# Learned estimates of DFT results

ML-HSE06 run on Ca3AgAlAs2Te2 in Cc, No. 9 finished: predicted band gap = 1.8 eV
ML-HSE06 run on Cs3ZnIn2GaSb5 in Cmc2_1, No. 36 finished: predicted band gap = 0.0 eV
ML-HSE06 run on Y6MnTe5 in C2/m finished: predicted band gap = 0.0 eV
ML-HSE06 run on SrCaH4 in Pnma, No. 62 finished: predicted band gap = 3.8 eV
ML-HSE06 run on Cs2Ba2SbP in Cmm2, No. 35 finished: predicted band gap = 1.4 eV
ML-HSE06 run on Cs12Si21GeP17 in P21/m finished: predicted band gap = 0.6 eV
ML-HSE06 run on SbSiTe4 in P-1 finished: predicted band gap = 0.9 eV
ML-HSE06 run on Ag2TeSnS2 in Cmc2_1, No. 36 finished: predicted band gap = 1.1 eV
ML-DD-RSH-CAM with spin-orbit coupling run on RaAl2O4 in P21 finished: predicted band gap = 7.7 eV
ML-GW (G0W0@HSE06) run on Mg3CuSn2Hg2Te6Se2 in P1, No. 1 finished: predicted band gap = 0.8 eV
ML-HSE06 run on Cs2ScPu3F12 in C2, No. 5 finished: predicted band gap = 1.3 eV
ML-DD-RSH-CAM run on KMg30InO32 in P4/mmm, No. 123 finished: predicted band gap = 7.8 eV
ML-HSE06 run on Ca23ZnSb4As4N8 in P4/mmm, No. 123 finished: predicted band gap = 1.0 eV
ML-HSE06 run on SrYAgS3 in C2/m, No. 12 finished: predicted band gap = 1.6 eV
ML-HSE06 run on RbAuSnSe3 in C2/m, No. 12 finished: predicted band gap = 1.8 eV
ML-DD-r2SCANH with spin-orbit coupling run on InGa2Sb3 in Cmc2_1, No. 36 finished: predicted band gap = 0.5 eV